Q: What does ML-r2SCAN+rVV10 give for orthorhombic SrZrO3 (001) deposited on Sc3InN (100) (remark: this method failed a lab check)?
A: The work of separation is 2.11 J/m².

Q: What does ML-HSE06+SOC give for the AlSb/InAlAs (In fraction 0.25) heterojunction, pseudomorphic on Al0.5625Ga0.4375Sb(001) (remark: this method failed a lab check)?
A: The electron barrier from the first layer into the second is -0.59 eV.

Q: What does ML-r²SCAN give for Sc5Ru6Si in P-1?
A: The bulk modulus is 167 GPa.

Task: estimate the ML-r2SCAN+rVV10 with HSE06 band edges result for a Fe (111)/La2Si2O7 (011) Schottky contact (remark: this method failed a lab check).
Answer: electron barrier 2.84 eV